BaSr2Ge3O9 (space group C2); ML-r2SCAN; predicted gap slope with log volume: -3.29 eV
La3Mg2Ti3Rh (space group P-6m2); ML-r2SCAN; lowest plasmon: 11.6 eV
In2 Mg8 Zn1 (space group C2/m); ML-r2SCAN; rms Fermi velocity: 10.0 ×10⁵ m/s
Cl1 H2 O2 Y1 (space group Pnma), at T = 300 K; ML-r2SCAN; median free path (heat carriers): 16.5 nm
Cr1 La3 Mg1 S7 (space group P63); ML-r²SCAN and HSE06; reflectance below the gap: 0.184
Au1 Fe1 La2 (space group P4/mmm); ML-r2SCAN; volume: 25.1 Å³/atom
P4/nmm ZrSiSe(001) on P63/mmc BN(0001); ML-r²SCAN+rVV10; shortest distance across: 3.48 Å
Pr4O5Cl2 (space group P21); ML-r2SCAN; distance to the next conduction band: 0.23 eV
C30H30ClNO6Se (space group P1); ML-r²SCAN+rVV10; volume: 9.53 Å³/atom
ScTiZn2Pd2Pt2 (space group P-4m2); ML-r2SCAN; cohesive energy: 4.71 eV/atom
La4 O2 Pt5 (space group P2/m); ML-r2SCAN; reflectance (dip in reflectance): 36.0 %
C13H12ClNO2 (space group P-1); ML-r²SCAN shifted to the HSE06 gap + SOC; refractive index at 589 nm: 1.89